{"formula": "Ta-Zr-Al compound TaZr5Al4", "sg": "P4/mmm", "xc": "ML-DFT-r2SCAN", "remark": "probably metallic, and in good metals electrons carry most of the heat", "minimum lattice thermal conductivity [W m⁻¹ K⁻¹]": 0.807}